Estimates, from a fitted model

Table. ML-estimated lattice constant [Å].
TbCuP2 [P4/nmm] = 3.778
ZrSeTe [P-3m1] = 3.848
Sr4Fe2S4Cl5 [I4/m] = 8.20
SrIn2Ge2 [P-3m1] = 4.441
Ti4.912Ag0.2912Si2.6208Al0.176 [P63/mcm] = 7.99
Ba0.7Ca0.3Au2F8 [I-4] = 9.17
Y5Si9Pt2 [P4/nmm] = 5.911
Li9Tb2Mn3P7 [P-6] = 7.28